1. Sr3Mn7O10 [Pmmm]: ML-r2SCAN+U shear modulus G 59 GPa
2. CoNi5H3 [P31m]: ML-r2SCAN meta-GGA shear modulus G 82 GPa
3. TlAg7Ga8O16 [P1]: ML-r2SCAN meta-GGA shear modulus G 20.5 GPa
4. Sr4PtSe3 [I4/mmm]: ML-r2SCAN+rVV10 shear modulus G 28.6 GPa
5. KIrF5 [C2/c]: ML-r2SCAN meta-GGA shear modulus G 11.2 GPa
6. Ta4NiPd [Cmcm]: ML-r2SCAN meta-GGA shear modulus G 78 GPa
7. La2Mg5 [Cmmm]: ML-r2SCAN+rVV10 shear modulus G 19.7 GPa
8. Cu2SrZn [Pc]: ML-r2SCAN meta-GGA shear modulus G 22.6 GPa
9. V4MoS8 [Im-3m]: ML-DFT (PBEsol) shear modulus G 66 GPa
10. ordered Y3CS0.5Se1.5 [C2/m]: ML-r2SCAN meta-GGA shear modulus G 66 GPa
11. Sr8AlSn2 [C2/m]: ML-r2SCAN meta-GGA shear modulus G 13.5 GPa
12. Ca3ScPt4 [P4/mmm]: ML-r2SCAN meta-GGA shear modulus G 35.6 GPa
13. ordered Zr3In0.25Al0.75 [P4/mmm]: ML-r2SCAN meta-GGA shear modulus G 56 GPa
14. In33Bi31O [Pm]: ML-r2SCAN+rVV10 shear modulus G 14.4 GPa
15. Tm2Ta8Ge15B5 [P-3m1]: ML-r2SCAN meta-GGA shear modulus G 104 GPa
16. CsPt9AgGeP2 [Amm2]: ML-r2SCAN meta-GGA shear modulus G 41.9 GPa